Estimates for ideal, clean interfaces

ML-predicted r2SCAN+rVV10 predicts that the HfTe₃ (001) [P2₁/m]/Co₂AlSi₂ (011̄1) [P3̄m1] interface has an interfacial work of separation of 0.95 J m-2.
ML-predicted r2SCAN+rVV10 gives the Cr (111) [Im3̄m]/CoF₂ (101) [P4₂/mnm] interface (remark: this method failed a lab check: work of separation) an interfacial work of separation of 1.62 J m-2.
ML-predicted r2SCAN+rVV10 predicts that I4/mmm In(001) on Fm-3m PtIn2(111) has an interfacial work of separation of 1.28 J m-2.
ML-predicted r2SCAN+rVV10 predicts that the CoPt (100) [P4/mmm]/GaN (112̄0) [P6₃mc] interface (remark: this method failed a lab check: work of separation) has an interfacial work of separation of 2.38 J m-2.